Estimates, from a fitted model

# ML-estimated elastic modulus [gigapascals]
SiAlNb6C4 318
Mn5O12 124
Nb0.3Al2.7 143
GeO8OsTe2 89
K3Cu2NO6 41.3
Ti0.28Nb0.69V0.0288Pt0.0012C 488
Hf0.95Ti0.05S4Cl6 14.8
Sc3Mn3Al2NiN4 234
H0.9Al0.1 (space group Fm-3m) 17.7
Hf0.4425Si0.4425V0.112O0.0018 263
K(RuSb3)4 117
GaB2 214
Hf0.24Ta0.76C0.94 (space group Fm-3m) 496
Ti1.007S1.98Se0.02 68
Ca3Zr2S7 (space group P4_2/mnm) 78
Ti0.51V0.49C (space group Fm-3m) 481
Ge2LiSr 70
Gd5Al12Fe4Si6Pt5 183
Pr3Pd2Pt10 188
Rh0.88Ru0.12 374
Zr1.49Ni2Sn1.51 (space group P4_2/mnm) 185
Ti0.4W0.6C (space group Fm-3m) 514
Ti3Si0.6C2Ge0.4 321
Fe3.7Si0.3P0.95 198
Ce2Se3O9 58
Yb4Zn5In6 81
Mn2FeP2 215
Al0.59In0.41N 236
Ba0.92Sn10.81Ni4Sb1.19 101
Zr0.8Hf0.2Ru0.98 (space group Fm-3m) 239
Pt0.8Rh0.2 200
Eu0.05Yb0.95Cl3 33.2